ML-r2SCAN meta-GGA predicts that NbAu7 in Fm-3m has a vibrational free energy (600 K) of -250 meV/atom.
ML-r²SCAN+rVV10 predicts that Ag(AsF6)2 in P-1 has a vibrational free energy (600 K) of -74 meV/atom.
ML-r²SCAN+rVV10 predicts that MnZrSe4 in C2/m has a vibrational free energy (600 K) of -178 meV/atom.
ML-r²SCAN+rVV10 gives Sc2SeS2 in R-3m a vibrational free energy (600 K) of -124 meV/atom.
ML-r2SCAN meta-GGA gives GdSbO4 in C2/c a vibrational free energy (600 K) of -47 meV/atom.
ML-r²SCAN+rVV10 gives AsLa2 in C2 a vibrational free energy (600 K) of -229 meV/atom.
ML-r²SCAN+U gives Ba3Sn2CO9 in C2/m a vibrational free energy (600 K) of -62 meV/atom.
ML-r2SCAN meta-GGA gives Cl3Zr2F14 in P-1 a vibrational free energy (600 K) of -114 meV/atom.
ML-r2SCAN meta-GGA gives YIr2V2 in P4/nmm a vibrational free energy (600 K) of -162 meV/atom.
ML-r²SCAN+U gives ScMnO3 in P63cm a vibrational free energy (600 K) of -27 meV/atom.
ML-r²SCAN+rVV10 gives SiMo3Se4S4 in P3m1 a vibrational free energy (600 K) of -97 meV/atom.
ML-r2SCAN meta-GGA predicts that Mg3CaIrS6 in R-3c has a vibrational free energy (600 K) of -111 meV/atom.
ML-r2SCAN meta-GGA gives Y3In2Ga4Cu8 in Cm a vibrational free energy (600 K) of -178 meV/atom.
ML-r²SCAN+rVV10 gives CsCuBr3 in I4/mmm a vibrational free energy (600 K) of -250 meV/atom.
ML-r2SCAN meta-GGA predicts that LiCd2SbS4 in I-42m has a vibrational free energy (600 K) of -162 meV/atom.
ML-r2SCAN meta-GGA gives KCr5S8 in C2/m a vibrational free energy (600 K) of -100 meV/atom.
ML-r2SCAN meta-GGA predicts that SrHfAu3 in P63/mmc has a vibrational free energy (600 K) of -256 meV/atom.
ML-r2SCAN meta-GGA predicts that Sc4O4Se3 in Amm2 has a vibrational free energy (600 K) of -83 meV/atom.
ML-r2SCAN meta-GGA gives Cu2SnF8 in C2/m a vibrational free energy (600 K) of -94 meV/atom.
ML-r2SCAN meta-GGA predicts that Ra4HfSnO8 in I4/mmm has a vibrational free energy (600 K) of -115 meV/atom.
ML-r2SCAN meta-GGA gives MgZnO2 in Pnma a vibrational free energy (600 K) of -44 meV/atom.
ML-r2SCAN meta-GGA gives Zn9Pd8 in P-31m a vibrational free energy (600 K) of -180 meV/atom.
ML-r²SCAN+rVV10 gives Cd2TeS in R-3m a vibrational free energy (600 K) of -225 meV/atom.
ML-r2SCAN meta-GGA gives HfPbAu2O5 in P4/mbm a vibrational free energy (600 K) of -109 meV/atom.
ML-r2SCAN meta-GGA gives BaAuGa in P213 a vibrational free energy (600 K) of -246 meV/atom.
ML-r²SCAN+U gives SrMg2F6 in P-31m a vibrational free energy (600 K) of -78 meV/atom.
ML-r2SCAN meta-GGA predicts that CaSeO4 in C2/c has a vibrational free energy (600 K) of -41 meV/atom.
ML-r2SCAN meta-GGA predicts that AgAlGeS4 in I-4 has a vibrational free energy (600 K) of -126 meV/atom.
ML-r2SCAN meta-GGA gives Sr2Ca4Zn3N6 in P-1 a vibrational free energy (600 K) of -92 meV/atom.
ML-r2SCAN meta-GGA predicts that UBrO2F in P-1 has a vibrational free energy (600 K) of -127 meV/atom.
ML-r2SCAN meta-GGA gives EuHCl in P4/nmm a vibrational free energy (600 K) of -85 meV/atom.
ML-r2SCAN meta-GGA predicts that ScRhSn in P63/mmc has a vibrational free energy (600 K) of -183 meV/atom.